All results below come from a machine-learned surrogate that estimates what the named method would give; none is a calculation or measurement. Some random noise has been added.

In the estimated HSE06 description of silicon containing an extra Ta atom between lattice sites attached to a dopant-vacancy complex of composition Ge4V, the sequential binding energy (energy with which the preformed neutral cluster holds one further neutral interstitial) is about 2.67 eV.
The binding energy (neutral pair relative to its separate neutral parts, positive if bound) that estimated HSE06 assigns to Fe on the Si sublattice and the V_Si defect in adjacent positions in the SiGe (F-43m) lattice is 0.8 eV.
The table lists the estimated HSE06 pairing energy (isolated neutral defects minus neutral pair, positive if bound) for zinc-blende ZnS containing a single Ti interstitial and the Na_Zn substitutional defect as nearest neighbours as 3.7 eV.
In this work, the neutral-state binding energy for the Ti_i defect directly beside Be substituting for Si in silicon at the estimated HSE06 level is about 2.0 eV.
The short answer is that the estimated HSE06 binding energy (energy released when two neutral defects form a neutral pair) for the 1NN complex of substitutional In on the Ga site with the Pd interstitial in GaAs is 0.4 eV.
In this work, the best-site segregation energy for one Ni atom in an interstitial position at the junction of NbGe2 (CrSi2 type) and Ge(110) (remark: an idealized interface) at the estimated r2SCAN level is -1.8 eV.
We report the estimated r2SCAN work of separation (relaxed separated slabs minus the joined interface, per unit area, with the impurity on its preferred side) for α-MoB-type MoB(112) coated with RuAl(110), with Cl at a coverage of 2/3 ML at the boundary (remark: not checked against measurements) as 0.47 J/m2.
Q: What is the estimated HSE06 pairwise binding energy for Cl on the Se sublattice directly beside an extra Ru atom on the monolayer in monolayer MoSe2 (remark: all defects neutral)? A: 2.0 eV.
The estimated HSE06 functional places the neutral-state binding energy for one P atom in place of a host N atom immediately neighbouring the N interstitial in Si3N4 (P63/m) at about 3.7 eV.
